# A fitted model's guesses for known or invented materials (not first-principles results)

With ML-r2SCAN, we obtain for LaSc₇Ni₅BPt₂ (P3̄m1, no. 164) a resistivity–mean free path product (ρλ) of 17.2 ×10⁻¹⁶ Ω m². Calculations on Ag₂CuCoF₆ (P4/mmm, no. 123) with ML-r2SCAN+U yield a resistivity–mean free path product (ρλ) of 51.0 ×10⁻¹⁶ Ω m². With ML-r2SCAN, we obtain for Ti₆CdP₂Se₃ (C2/m, no. 12) a resistivity–mean free path product (ρλ) of 29.6 ×10⁻¹⁶ Ω m². Calculations on Hf2SbGa (P4/mmm) with ML-r2SCAN yield a resistivity–mean free path product (ρλ) of 15.1 ×10⁻¹⁶ Ω m². With ML-r2SCAN, we obtain for BaPt2Sn4 (I4/mmm) a resistivity–mean free path product (ρλ) of 17.5 ×10⁻¹⁶ Ω m². With ML-r2SCAN, we obtain for Au₂SnGe (Pmmn, no. 59) a resistivity–mean free path product (ρλ) of 11.8 ×10⁻¹⁶ Ω m². Calculations on ZrScGa₆TcMo (Immm, no. 71) with ML-r2SCAN yield a resistivity–mean free path product (ρλ) of 22.2 ×10⁻¹⁶ Ω m². Calculations on TaFeCoPt (Pmmm, no. 47) with ML-r2SCAN yield a resistivity–mean free path product (ρλ) of 18.2 ×10⁻¹⁶ Ω m². With ML-r2SCAN, we obtain for La₈Cu₂AgPt₃Au₉ (P4/nmm, no. 129) a resistivity–mean free path product (ρλ) of 20.2 ×10⁻¹⁶ Ω m². With ML-r2SCAN, we obtain for Eu3In15Ru8Pt7 (P4/mmm) a resistivity–mean free path product (ρλ) of 23.8 ×10⁻¹⁶ Ω m². With ML-r2SCAN, we obtain for La₂Ag₂GaAl (Pm, no. 6) a resistivity–mean free path product (ρλ) of 26.8 ×10⁻¹⁶ Ω m². With ML-r2SCAN, we obtain for TiRu₄Al₃ (I4/mmm, no. 139) a resistivity–mean free path product (ρλ) of 8.8 ×10⁻¹⁶ Ω m². Calculations on MnAg₃Al₂ (P4/mmm, no. 123) with ML-r2SCAN yield a resistivity–mean free path product (ρλ) of 13.2 ×10⁻¹⁶ Ω m². With ML-r2SCAN, we obtain for Nb₃Mo₄Ga (P4/mmm, no. 123) a resistivity–mean free path product (ρλ) of 12.2 ×10⁻¹⁶ Ω m². With ML-r2SCAN, we obtain for CeLiAsO (P4/nmm, no. 129) a resistivity–mean free path product (ρλ) of 99 ×10⁻¹⁶ Ω m². Calculations on Mn₆Fe₆Si₃Ge₄ (P3m1, no. 156) with ML-r2SCAN yield a resistivity–mean free path product (ρλ) of 25.3 ×10⁻¹⁶ Ω m². Calculations on Nd₃AlMo (Pm3̄m, no. 221) with ML-r2SCAN yield a resistivity–mean free path product (ρλ) of 20.7 ×10⁻¹⁶ Ω m². Calculations on Ba₂Cu₅La₅ (Amm2, no. 38) with ML-r2SCAN yield a resistivity–mean free path product (ρλ) of 25.9 ×10⁻¹⁶ Ω m². With ML-r2SCAN, we obtain for V₆B₆Mo₃W₃C₂ (C2/m, no. 12) a resistivity–mean free path product (ρλ) of 15.0 ×10⁻¹⁶ Ω m². With ML-r2SCAN, we obtain for Y₃Mg₃PdInAu (P6̄, no. 174) a resistivity–mean free path product (ρλ) of 17.1 ×10⁻¹⁶ Ω m². With ML-r2SCAN, we obtain for VCrPt₂ (P4/mmm, no. 123) a resistivity–mean free path product (ρλ) of 9.4 ×10⁻¹⁶ Ω m². With ML-r2SCAN, we obtain for CuNbSi₆ (P4/mmm, no. 123) a resistivity–mean free path product (ρλ) of 22.5 ×10⁻¹⁶ Ω m². With ML-r2SCAN, we obtain for La₂Pt₃CuPb₄ (P4̄m2, no. 115) a resistivity–mean free path product (ρλ) of 18.0 ×10⁻¹⁶ Ω m². With ML-r2SCAN, we obtain for C3AlSi6 (R-3m) a resistivity–mean free path product (ρλ) of 37.3 ×10⁻¹⁶ Ω m².